Estimates for ideal, clean interfaces

Within surrogate r2SCAN+rVV10, a NbTe2 (10-1)/LaMg3 (100) stack is found to have a work of interfacial separation of 1.4 J m⁻².
a CuAu (001)/FeRh (111) stack was studied in surrogate r2SCAN+rVV10, where its work of interfacial separation equals 3.5 J m⁻².
Within surrogate r2SCAN+rVV10, an AlB2 (10-12)/HfSi2 (021) stack is found to have a work of interfacial separation of 2 J m⁻².
a GaSb (110)/As2Se3 (010) stack was studied in surrogate r2SCAN+rVV10, where its work of interfacial separation equals 0.4 J m⁻².
Within surrogate r2SCAN+rVV10, a La (001) coating on Nb-terminated NbB2 (0001) (remark: this method has passed no lab check, and failed one on pairs that react) is found to have a work of separation (WoS) of 2.9 J m⁻².
Within surrogate r2SCAN+rVV10, P63/m Nb3Se4(10-10) on Pm-3m YZn(110) is found to have a work of interfacial separation of 2 J m⁻².
Within surrogate r2SCAN+rVV10, P4/mmm FePt(101) on Pm-3m MgAg(110) is found to have a work of interfacial separation of 3.1 J m⁻².
a Ca (100)/LiC (101) stack was studied in surrogate r2SCAN+rVV10 (remark: this method failed a lab check: work of separation), where its work of interfacial separation equals 1 J m⁻².